| Compound | Space group | Functional | dip reflectivity R_dip [%] |
|---|---|---|---|
| Y₃Cu₄P₂ | #194 | ML-r²SCAN | 36.2 |
| Sc₃Te₂Al₄ | #12 | ML-r²SCAN | 44.6 |
| Mg₄Zn₁₅Sn | #123 | ML-r²SCAN | 77.4 |
| AuSrRh₄Si₂ | #187 | ML-r²SCAN | 48.1 |
| SrScZr₂P₄ | #194 | ML-r²SCAN | 35.4 |
| LaIr₃B₂ | #191 | ML-r²SCAN | 44.8 |
| Be₂InN | #194 | ML-r²SCAN | 49.2 |
| ZnNi₃In₂ | #191 | ML-r²SCAN | 36.2 |
| EuScMg₂Pd₄ | #166 | ML-r²SCAN | 39.3 |
| Ti5TlV4CrSe16 | I-4m2 | ML-r2SCAN+rVV10 | 31.6 |
| Ni₆InSn₅ | #71 | ML-r²SCAN | 40.8 |
| Mg₆AlSn₅ | #71 | ML-r²SCAN | 62.8 |
| Ba₂PtZn₃Ge₄ | #115 | ML-r²SCAN | 45.5 |
| Y7Ta15ZnNi4Rh21 | P4/mmm | ML-r²SCAN | 46.2 |
| Mg₄Pd₂GeSi | #187 | ML-r²SCAN | 48.3 |
| La₄SbTeP₂ | #74 | ML-r2SCAN+rVV10 | 28.8 |
| MnNi₂Ir | #123 | ML-r²SCAN | 59.5 |
| V₅Ni₄Ag | #123 | ML-r²SCAN | 54.2 |
| Sc₃Ni₄Sn₂Si₂ | #71 | ML-r²SCAN | 45.2 |
| DySbTl | I4/mmm | ML-r²SCAN | 44.8 |
| La₉TeAsSe₉ | #12 | ML-r2SCAN+rVV10 | 8.2 |
| CaLa₂Rh₂ | #127 | ML-r²SCAN | 52.4 |
| Ce6AlTe5 | C2/m | ML-r2SCAN+rVV10 | 21.2 |
| Cu₂Pd₃InAs₄ | #12 | ML-r²SCAN | 50.9 |